Estimates from a network trained on simulations for real and hypothetical materials:

* ML ZrSe<sub>2</sub> on an As (0001) electrode: ML-r²SCAN+rVV10 with HSE06 band edges (remark: this method failed a lab check) n-type barrier height 0.23 eV
* monolayer HfS2 on Ru(10-11): ML-r²SCAN+rVV10 with HSE06 band edges (remark: this method failed a lab check) n-type barrier height 0.49 eV
* monolayer WSi2N4 on Pb(111): ML-r²SCAN+rVV10 with HSE06 band edges (remark: this method failed a lab check) n-type barrier height 0.64 eV
* ML MoSi<sub>2</sub>N<sub>4</sub> on a Bi (0001) electrode: ML-r²SCAN+rVV10 with HSE06 band edges (remark: this method failed a lab check) n-type barrier height 0.30 eV
* ML MoSi<sub>2</sub>N<sub>4</sub> on a Sb (0001) electrode: ML-r²SCAN+rVV10 with HSE06 band edges (remark: this method failed a lab check) n-type barrier height 0.59 eV
* ML h-BN on a Ti (11-20) electrode: ML-r²SCAN+rVV10 with HSE06 band edges (remark: this method failed a lab check) n-type barrier height 1.56 eV
* monolayer TiS3 on IrO2(110): ML-r²SCAN+rVV10 with HSE06 band edges (remark: this method failed a lab check) n-type barrier height 0.15 eV
* ML WSSe (Se side down) on a CoSi<sub>2</sub> (111) electrode: ML-r²SCAN+rVV10 with HSE06 band edges (remark: this method failed a lab check) n-type barrier height 1.68 eV
* ML PbI<sub>2</sub> on a Cd (10-10) electrode: ML-r²SCAN+rVV10 with HSE06 band edges (remark: this method failed a lab check) n-type barrier height -0.17 eV
* ML MoSSe (S side down) on a HfTe<sub>2</sub> electrode: ML-r²SCAN+rVV10 with HSE06 band edges (remark: this method failed a lab check) n-type barrier height 0.50 eV
* ML PtTe<sub>2</sub> on a WSi<sub>2</sub> (110) electrode: ML-r²SCAN+rVV10 with HSE06 band edges (remark: this method failed a lab check) n-type barrier height 0.83 eV
* monolayer BiOCl on Pb(100): ML-r²SCAN+rVV10 with HSE06 band edges (remark: this method failed a lab check) n-type barrier height -0.30 eV
* ML GeSe on a Cd (0001) electrode: ML-r²SCAN+rVV10 with HSE06 band edges (remark: this method failed a lab check) n-type barrier height 0.67 eV
* monolayer MoTe2 on Zn(10-10): ML-r²SCAN+rVV10 with HSE06 band edges (remark: this method failed a lab check) n-type barrier height 0.61 eV
* ML Bi<sub>2</sub>Te<sub>3</sub> on a Sb (01-12) electrode: ML-r²SCAN+rVV10 with HSE06 band edges (remark: this method failed a lab check) n-type barrier height -0.62 eV
* ML GeS on a Ta<sub>2</sub>Se electrode: ML-r²SCAN+rVV10 with HSE06 band edges (remark: this method failed a lab check) n-type barrier height 0.81 eV
* ML ZrSe<sub>3</sub> on a Zr (10-10) electrode: ML-r²SCAN+rVV10 with HSE06 band edges (remark: this method failed a lab check) n-type barrier height 0.07 eV
* monolayer BiOCl on NiAl(110): ML-r²SCAN+rVV10 with HSE06 band edges (remark: this method failed a lab check) n-type barrier height -0.01 eV
* monolayer GaSe on Y(10-10): ML-r²SCAN+rVV10 with HSE06 band edges (remark: this method failed a lab check) n-type barrier height 1.73 eV
* ML SnSe<sub>2</sub> on a NiAl (110) electrode: ML-r²SCAN+rVV10 with HSE06 band edges (remark: this method failed a lab check) n-type barrier height 0.36 eV
* ML α-In<sub>2</sub>Se<sub>3</sub> (tetrahedral In down) on a HfTe<sub>2</sub> electrode: ML-r²SCAN+rVV10 with HSE06 band edges (remark: this method failed a lab check) n-type barrier height 0.91 eV
* ML TiS<sub>3</sub> on a TiN (100) electrode: ML-r²SCAN+rVV10 with HSE06 band edges (remark: this method failed a lab check) n-type barrier height 0.08 eV
* ML BiOBr on a Ta<sub>2</sub>Se electrode: ML-r²SCAN+rVV10 with HSE06 band edges (remark: this method failed a lab check) n-type barrier height -0.41 eV
* ML MoSi<sub>2</sub>N<sub>4</sub> on a Cd (10-10) electrode: ML-r²SCAN+rVV10 with HSE06 band edges (remark: this method failed a lab check) n-type barrier height 0.32 eV
* monolayer PdSe2 on RhTe2: ML-r²SCAN+rVV10 with HSE06 band edges (remark: this method failed a lab check) n-type barrier height 1.22 eV
* ML MoTe<sub>2</sub> on a Ta<sub>2</sub>Se electrode: ML-r²SCAN+rVV10 with HSE06 band edges (remark: this method failed a lab check) n-type barrier height 0.30 eV
* monolayer α-In2Se3 (octahedral In down) on graphite: ML-r²SCAN+rVV10 with HSE06 band edges (remark: this method failed a lab check) n-type barrier height -0.17 eV
* monolayer BiOI on CoSi2(111): ML-r²SCAN+rVV10 with HSE06 band edges (remark: this method failed a lab check) n-type barrier height 0.06 eV
* ML GeS on a PdBi<sub>2</sub> electrode: ML-r²SCAN+rVV10 with HSE06 band edges (remark: this method failed a lab check) n-type barrier height 0.83 eV
* monolayer HfS2 on ZrSiS: ML-r²SCAN+rVV10 with HSE06 band edges (remark: this method failed a lab check) n-type barrier height 0.27 eV
* monolayer PdS2 on Cu(110): ML-r²SCAN+rVV10 with HSE06 band edges (remark: this method failed a lab check) n-type barrier height 0.57 eV
* ML GeS on a Pb (110) electrode: ML-r²SCAN+rVV10 with HSE06 band edges (remark: this method failed a lab check) n-type barrier height 0.84 eV